Estimated by a model fitted to DFT

crystal	theory	remark	work of separation [J/m²]
Al(111)/X1 oxyorthosilicate-structured La$_2$SiO$_5$($\bar{1}$01) interface	ML-estimated r2SCAN+rVV10	this method failed a lab check: a work of adhesion's change between two substrates	1.04
TaN(10$\bar{1}$0) [P$\bar{6}$m2] on a cubic Pd$_3$Sn(111) substrate	ML-estimated r2SCAN+rVV10	-	1.59
tetragonal CuMnAs(001) on an orthorhombic MgSiN$_2$(100) substrate	ML-estimated r2SCAN+rVV10	this method failed a lab check: work of separation	1.98
R-3m TlErS2(0001) on Ibam Ba2ZnAs2(010)	ML-estimated r2SCAN+rVV10	-	0.37
NaCl-type InTe(110) on a cubic TiN(100) substrate	ML-estimated r2SCAN+rVV10	-	0.89
ζ-Fe2N-type V$_2$C(110) on a cubic V$_3$Sn(100) substrate	ML-estimated r2SCAN+rVV10	-	4.81
hexagonal Cd(0001) on a rhombohedral Ti$_5$Al$_2$C$_3$(0001) substrate	ML-estimated r2SCAN+rVV10	-	3.18
P42/mnm IrO2(100) on Pbca HfO2(010)	ML-estimated r2SCAN+rVV10	this method failed a lab check: work of separation	2.62
Im-3m W(100) on I4/mcm CoSn2(110)	ML-estimated r2SCAN+rVV10	-	3.8
tetragonal CoPt(100) on a monoclinic Cu$_6$Sn$_5$(001) substrate	ML-estimated r2SCAN+rVV10	-	3.42
I4/mmm TiGa3(112) on P21/c MoO2(10-1)	ML-estimated r2SCAN+rVV10	-	1.94
cubic Ir(110) on a monoclinic HfS$_3$(001) substrate	ML-estimated r2SCAN+rVV10	this method failed a lab check: work of separation	1.83
cubic Mo$_3$Ge(111) on a NaCl-type TbN(100) substrate	ML-estimated r2SCAN+rVV10	this method failed a lab check: work of separation	2.84
tetragonal Rb$_2$CaH$_4$(001) on a cubic BP(100) substrate	ML-estimated r2SCAN+rVV10	-	1.46
full-Heusler Co$_2$FeSi(111) on a cubic BAs(111)B substrate	ML-estimated r2SCAN+rVV10	this method failed a lab check: work of separation	3.08
full-Heusler Co$_2$FeAl(100) on an orthorhombic ThSe$_2$(100) substrate	ML-estimated r2SCAN+rVV10	this method failed a lab check: work of separation	2.19
face-centered cubic Au(111) on a cubic ZnSe(110) substrate	ML-estimated r2SCAN+rVV10	this method failed a lab check: work of separation	0.72
tetragonal FePt(001) on a tetragonal W$_2$B(101) substrate	ML-estimated r2SCAN+rVV10	-	5.61
α-Ti$_3$SiC$_2$(10$\bar{1}$2) on an orthorhombic PtSi(100) substrate	ML-estimated r2SCAN+rVV10	-	2.78
cubic YB$_6$(111) on a cubic K$_2$SiF$_6$(111) substrate	ML-estimated r2SCAN+rVV10	this method failed a lab check: work of separation	0.41
cubic Nb$_3$Sn(100) on a tetragonal AgYTe$_2$(001) substrate	ML-estimated r2SCAN+rVV10	this method failed a lab check: work of separation	1.76
P63/mmc Pt2Si3(0001) on Pm-3m LaMg(111)	ML-estimated r2SCAN+rVV10	-	2.72
tetragonal CoSn$_2$(101) on a tetragonal BaTiO$_3$(100) substrate	ML-estimated r2SCAN+rVV10	this method failed a lab check: work of separation	0.78
H-phase Ti$_2$AlN(0001) on a hexagonal Mo$_2$GaC(0001) substrate	ML-estimated r2SCAN+rVV10	-	6.16
hexagonal Mg(0001) on a hexagonal Nb$_3$S$_4$(10$\bar{1}$0) substrate	ML-estimated r2SCAN+rVV10	-	1.23
cubic Yb(111) on a hexagonal ZnO(0001)A substrate	ML-estimated r2SCAN+rVV10	this method failed a lab check: work of separation	3.31
hexagonal TaB$_2$(0001) on a corundum-type Mg$_4$Nb$_2$O$_9$(0001) substrate	ML-estimated r2SCAN+rVV10	this method failed a lab check: work of separation	2.94
P21/c MoO2(10-1) on C2/m NbSb2(10-1)	ML-estimated r2SCAN+rVV10	-	1.08
I4/mcm Zr2Ni(211) on Pnma IrGe(101)	ML-estimated r2SCAN+rVV10	-	4.2
hexagonal Mo$_2$GaC(0001) on a rhombohedral MgTiO$_3$(01$\bar{1}$2) substrate	ML-estimated r2SCAN+rVV10	this method failed a lab check: work of separation	2.3
inverse perovskite Ti$_3$InN(110) on a cubic ZnGa$_2$O$_4$(110) substrate	ML-estimated r2SCAN+rVV10	this method failed a lab check: work of separation	3.68
Fm-3m Tl2PtCl6(111) on Fm-3m CaF2(111)	ML-estimated r2SCAN+rVV10	-	0.31